Estimates for ideal, clean interfaces

| compound | functional | remark | interfacial work of separation [J/m2] |
|---|---|---|---|
| P63/mmc Ti3Al(0001) on P-62m TaN(10-10) | ML-predicted r²SCAN+rVV10 | - | 5.79 |
| orthorhombic Cr3C2(001) deposited on orthorhombic Bi2SiO5(100) | ML-predicted r²SCAN+rVV10 | this method failed a lab check: work of separation | 3.1 |
| hexagonal MoC(11-20) deposited on rhombohedral Al6Ge5(10-11) | ML-predicted r²SCAN+rVV10 | this method failed a lab check: work of separation | 3.13 |
| body-centered cubic V(110) deposited on hexagonal SrCuAs(11-20) | ML-predicted r²SCAN+rVV10 | this method failed a lab check: work of separation | 2.42 |
| δ-TaNi3(010) deposited on α-NaFeO2-type KBiS2(10-14) | ML-predicted r²SCAN+rVV10 | this method failed a lab check: work of separation | 2.67 |
| Ag(111) on GaN(11−20) (wurtzite structure) | ML-predicted r²SCAN+rVV10 | this method failed its lab check | 1.2 |
| NiAl(110) on B-ended NbB2(0001) (aluminium diboride structure) | ML-predicted r²SCAN+rVV10 | this method has passed no lab check, and failed one on pairs that react | 3.33 |
| I-42m Cu2WS4(001) on Fm-3m RbCl(100) | ML-predicted r²SCAN+rVV10 | - | 0.2 |
| face-centered cubic Au(111) deposited on tetragonal Cu2HgGeS4(110) | ML-predicted r²SCAN+rVV10 | this method failed a lab check: work of separation | 1 |
| monoclinic MoTe2(001) deposited on cubic Na2Se(111) | ML-predicted r²SCAN+rVV10 | this method failed a lab check: work of separation | 0.27 |
| C2/m TaTe2(20-1) on P-3m1 Sb2Te(0001) | ML-predicted r²SCAN+rVV10 | - | 0.33 |
| Nb(110)/SiO2(100) (rutile type) interface | ML-predicted r²SCAN+rVV10 | this method failed a lab check: a work of adhesion's change between two substrates | 1.26 |
| rhombohedral SrSn2As2(0001) deposited on hexagonal BN(0001) | ML-predicted r²SCAN+rVV10 | this method failed a lab check: work of separation | 0.27 |
| W5Si3-type V5Si3(101) deposited on rutile-type RuO2(101) | ML-predicted r²SCAN+rVV10 | - | 4.43 |
| L12 ThRh3(100) deposited on defect chalcopyrite ZnIn2Se4(100) | ML-predicted r²SCAN+rVV10 | this method failed a lab check: work of separation | 2.6 |
| Cmcm Pd3S(110) on R-3m MoB2(10-11) | ML-predicted r²SCAN+rVV10 | - | 3.58 |